Approximate values: calculated results with some random noise added.

Approximate r2SCAN meta-GGA predicts the (0/1−) defect level above the top of the valence band for the complex formed by a chlorine-on-sulfur substitution and a molybdenum-on-tungsten substitution in 2H-tungsten(IV) sulfide (remark: at or just beyond a band edge in HSE06) to be about 1.15 eV.
If you need the (2+/1+) defect level above the top of the valence band for a sulfur substitutional in diamond-cubic germanium (Fd-3m), approximate HSE06 hybrid DFT gives about 0.3 eV.
Here the (3+/2+) defect level above the top of the valence band for an indium–oxygen divacancy in cubic diindium trioxide (remark: the host may rearrange around v_In–v_O(+3); the host may rearrange around v_In–v_O(+2)) is given by approximate HSE06 hybrid DFT as about 0.90 eV.
We report the approximate r2SCAN meta-GGA (1+/0) defect level above the top of the valence band for the complex formed by a fluorine-on-sulfur substitution and a sulfur monovacancy in molybdenite (moly disulfide) (P63/mmc) (remark: F_S–v_S(+1) has its parts in two layers) as about 0.1 eV.
Based on approximate PBE0, the (5+/3+) defect level above the top of the valence band for the complex formed by a carbon-on-oxygen substitution and a magnesium-on-gallium substitution in β-gallium sesquioxide (remark: C_O–Mg_Ga(+5) has rearranged away from the named sites; C_O–Mg_Ga(+5) may not be converged; the host may rearrange around C_O–Mg_Ga(+3); the host may rearrange around C_O–Mg_Ga(+5)) is estimated at 2.36 eV.
The table lists the approximate r2SCAN meta-GGA (4+/3+) defect level above the top of the valence band for F on O's site next to W on In's site in InGaZnO4 (P2/m, an ordered alloy) (remark: F_O–W_In(+4) may not be converged) as 1.0 eV.
Result for F on O's site next to a vacancy of Ti in anatase TiO2 (I41/amd) (remark: the host may rearrange around F_O–v_Ti(+2); the host may rearrange around F_O–v_Ti(+1)), approximate HSE06 hybrid DFT level, (2+/1+) defect level above the top of the valence band: 1.20 eV.
The entry for Ag on Zn's site next to Li on Zn's site in wurtzite ZnO (P63mc) records the approximate HSE06 hybrid DFT (0/1−) defect level above the top of the valence band as about 0.24 eV.
At the approximate PBE0 level, the (2+/1+) defect level above the top of the valence band for the complex formed by a lanthanum-on-hafnium substitution and an yttrium-on-hafnium substitution in o-hafnium(IV) oxide (Pca21) (remark: the host may rearrange around La_Hf–Y_Hf(+2); the host may rearrange around La_Hf–Y_Hf(+1)) is about 0.60 eV.
